Estimated by a model fitted to DFT

monoclinic HfO2, Ba on Hf's site next to a vacancy of Hf by ML-estimated HSE06 (remark: shallow levels aren't counted) => (-4/-6) level measured from the valence band maximum 3.08 eV
bulk 2H-WSe2, nearest-neighbour pair of a single Cu interstitial and a single Na atom replacing W by ML-HSE06 => association energy for Na_W(-2) + Cu_i(+1) → Na_W–Cu_i(-1) 1.25 eV
zinc-blende GaAs, complex of Cu on the Ga site and an extra, interstitial N atom by ML-predicted HSE06 => binding energy when E_F lies at the valence band's top 0.68 eV
wurtzite AlN (space group P63mc), S on the N site beside Fe in place of one Al atom by estimated HSE06 (remark: shallow levels aren't counted) => E_C − ε(0/-1) 0.03 eV
diamond cubic Si (space group Fd-3m), first-neighbour pair formed by K at a site normally held by Si and the Au_Si substitutional defect by estimated HSE06 (remark: shallow levels aren't counted) => thermodynamic charge transition level (-1/-2) from the valence band 1.04 eV
α-quartz SiO2, C_Si-K_Si complex by ML-estimated HSE06 (remark: shallow levels aren't counted) => transition level above valence band (+1/0) 1.54 eV
germanium, nearest-neighbour configuration of B occupying one Ge site and one Re atom in place of a host Ge atom by ML-estimated HSE06 => complex binding energy, B_Ge(-1) + Re_Ge(+3) → B_Ge–Re_Ge(+2) 0.63 eV
zircon-type HfSiO4, Al on Hf's site next to Al on Si's site by estimated HSE06 => binding energy when E_F lies at the valence band's top 0.82 eV
rock-salt TiN, K_Ti + V_Ti complex by estimated r2SCAN => energy barrier for diffusion (excluding formation) 3.5 eV
wurtzite GaN, Te on N's site next to interstitial Mn by ML-HSE06 (remark: shallow levels aren't counted) => +4/+3 thermodynamic level (from VBM) 0.18 eV
bulk 2H-MoS2, extra Cu atom between lattice sites with a single Na interstitial as its nearest neighbour by ML-HSE06 (remark: shallow levels aren't counted) => E_C − ε(+1/0) 0.57 eV
ZnTe, -1 state of As on interstitial sites, zinc-blende by ML-estimated r2SCAN => migration enthalpy 0.69 eV